Q: What does ML-r²SCAN and r²SCAN+rVV10 give for C13H11NO5 (P-1, triclinic)?
A: The electronic contribution to the dielectric constant is 3.09.

Q: What does ML-HSE06 + spin-orbit coupling give for the junction between germanium and Al0.375Ga0.625As, (001) orientation, at the in-plane lattice constant of GaAs (remark: this method failed a lab check)?
A: The VBO (Ge − Al0.375Ga0.625As) is 0.81 eV.

Task: estimate the ML model of the study of adsorption in HSE06 (starting from r²SCAN's structures) result for the GeSb3Y5(10-10) surface (P63/mcm, hexagonal).
Answer: hybrid-DFT (HSE06) adsorption energy for *O -2.65 eV

Q: What does ML-r²SCAN+rVV10 give for glassy HfO2-Nb2O5-La2O3 (molar ratio 57.1:24.3:18.6) (remark: a learned potential made the glass)?
A: The energy of formation from the elements is -3.46 eV atom⁻¹.

Task: estimate the ML-r²SCAN result for Zr3Pt4Si4 (Immm).
Answer: ħω_p 1.83 eV

Task: estimate the ML model of a dielectric-dependent hybrid + spin-orbit coupling result for the junction between β-Al0.75Ga1.25O3 and β-AlGaO3, (010) orientation, at the in-plane lattice constant of β-Ga2O3 (remark: this method failed a lab check).
Answer: VBO (β-Al0.75Ga1.25O3 − β-AlGaO3) 0.03 eV

Task: estimate the ML-r²SCAN result for Li2N4ThW (Pc, monoclinic).
Answer: electronic contribution to the dielectric constant 5.81

Task: estimate the ML-r²SCAN with HSE06 band edges result for chromium substituting for silicon in BaO10Sc2Si3 (P21/m, monoclinic) (remark: further charges may be stable).
Answer: acceptor ionization energy (0/-) 3.80 eV